Every entry in this file is a machine-learned estimate of what the listed functional would return, not a calculated or measured result. Some random noise has been added.

Q: What is the ML-predicted hybrid DFT (HSE06) binding energy of the added interstitial for interstitial boron bound to a single In3V defect in diamond cubic Si (Fd-3m) (remark: all defects neutral)? A: 3.7 eV.
The table lists the ML-predicted DFT (r2SCAN) best-site segregation energy for one gallium atom in place of a host Si atom at the boundary between SiGe (110) and a film of PtSn₄ (relaxed from COD 1522862) (remark: an idealized interface) as -0.6 eV.
Density functional theory with ML-predicted DFT (r2SCAN) puts the best-site segregation energy (interface minus semiconductor interior) for an extra zinc atom between lattice sites placed at the Pt₃Si-on-SiGe (110) interface (remark: an idealized interface) at -3.28 eV.
For reference, the ML-predicted hybrid DFT (HSE06) E_bind (neutral pair from neutral constituents, positive = bound) for a substitutional Sc atom neighboring an interstitial Co atom in Si-I is about 1.4 eV.
With exchange and correlation described by ML-predicted DFT (r2SCAN), the dopant segregation energy (positive if the dopant prefers the semiconductor interior to every interface site) for an interface between AuZn and Si (110) containing interstitial nitrogen (remark: an idealized interface) is -1.38 eV.
Within ML-predicted hybrid DFT (HSE06), the binding energy (positive if they attract) (between neutral defects) for a N–Au defect pair (N_Te–Au_i) in CdTe (cadmium telluride) comes to 1.6 eV.
ML-predicted hybrid DFT (HSE06) predicts the binding energy (positive if bound) for neutral defects for Zr on a lattice site paired with Bi on a lattice site in diamond-cubic Ge to be 1.7 eV.
The binding energy E_b (> 0 is attractive) for neutral pair from neutral constituents obtained with ML-predicted hybrid DFT (HSE06) for O on Si's site next to interstitial Zr in zinc-blende SiGe (F-43m, an ordered alloy) is 2.75 eV.
With ML-predicted hybrid DFT (HSE06), the complex binding energy for neutral defects (positive = bound) for O-site Cl neighboring O-site S in orthorhombic disilicon dinitride oxide (Si2N2O) (Cmc21, No. 36) is -0.2 eV.
The entry for a single Al2V defect in α-germanium with interstitial ruthenium attached (remark: all defects neutral) records the ML-predicted hybrid DFT (HSE06) interstitial-to-cluster binding energy as 3.1 eV.
Checked the ML-predicted DFT (r2SCAN) dopant segregation energy for Nb₃Ge on Ge (110) with nickel at an interstitial site at the interface (remark: an idealized interface) and got -2.1 eV.
For Na_Ge–S_i in zincblende Si0.5Ge0.5 (ordered alloy), we find the ML-predicted hybrid DFT (HSE06) binding energy (positive if they attract) (between neutral defects) to be 2.76 eV.
The binding energy (cost of moving the two defects far apart, all species neutral) for the 1NN complex of a single tantalum adatom with one aluminum atom in place of a host Te atom in single-layer MoTe₂, according to ML-predicted hybrid DFT (HSE06), is 0.14 eV.
Turning to a complex of substitutional Te and substitutional H in silicon-I, the ML-predicted hybrid DFT (HSE06) complex binding energy (neutral pair from neutral constituents, energy cost of separating the pair) amounts to 3.2 eV.
